Learned estimates of DFT results for known or invented materials:

According to ML-r2SCAN, La2Y3Ga17Ru2 (space group R-3m) has a plasma energy in r2SCAN of 2.9 eV. According to ML-r2SCAN, YV₆FeSn₂Ir (space group Pmc2₁) has a plasma frequency of 1.7 eV. At the ML-r2SCAN level, Fe₃Zn₄ (space group I4/mmm) shows a plasma frequency of 6.2 eV. At the ML-r2SCAN level, Ba2NiIn6 (space group P-3m1) shows a plasma frequency of 3.8 eV. According to ML-r2SCAN, LiLaCeNiP₂Pd₇ (space group P6₃/mmc) has a plasma frequency of 2.5 eV. According to ML-r2SCAN, PrNi₇ (space group C2/m) has a plasma frequency of 3.5 eV. At the ML-r2SCAN level, Y₃ZnAl (space group Cmcm) shows a plasma frequency of 2.5 eV. According to ML-r2SCAN, La₂Ce₂Co₂NiIrC₂ (space group P6̄m2) has a plasma frequency of 1.8 eV.